Surrogate-model predictions

With estimated HSE, we obtain for Zn on Ga's site next to interstitial N in CuAu-I ordered InGaAs2 (P-4m2) (an ordered alloy) a binding energy for neutral defects (> 0 is attractive) of 0.87 eV.
With ML-HSE, we obtain for Hf on In's site next to O on In's site in InGaZnO4 (P2/m) (an ordered alloy) a binding energy for (Hf_In-O_In) (q = 0) formed from Hf_In (q = +1) + O_In (q = -1) (> 0 is attractive) of 0.84 eV.
Calculations on La interstitial migration in Cu2O (red copper oxide) (Pn-3m) (cuprite, +3 charge state) with estimated HSE yield a migration barrier of 0.86 eV.
With ML-estimated HSE, we obtain for a nearest-neighbor Ge_C–Sr_C pair in C (carbon) (Fd-3m) a binding energy for Fermi energy at the conduction band edge (> 0 is attractive) of -1.22 eV.
With ML-estimated HSE, we obtain for a nearest-neighbor Be_Si–Cr_i pair in 4H-carborundum (P6_3mc) a binding energy for (Be_Si-Cr_i) (q = -1) formed from Be_Si (q = -2) + Cr_i (q = +1) (> 0 is attractive) of 2.17 eV.
With ML-estimated HSE, we obtain for a nearest-neighbor Nb_Sc–Zr_Sc pair in cubic scandium sesquioxide a binding energy for (Nb_Sc-Zr_Sc) (q = +1) formed from Nb_Sc (q = 0) + Zr_Sc (q = +1) (> 0 is attractive) of 0.17 eV.
With surrogate HSE, we obtain for a nearest-neighbor B_Hf–C_O pair in m-hafnium(IV) oxide a binding energy for (B_Hf-C_O) (q = -3) formed from B_Hf (q = -1) + C_O (q = -2) (> 0 is attractive) of 0.61 eV.
With ML-HSE, we obtain for Cl on O's site next to O on Al's site in alpha-Al2O3 (R-3c) a binding energy for (Cl_O-O_Al) (q = -3) formed from Cl_O (q = +1) + O_Al (q = -4) (> 0 is attractive) of 4.01 eV.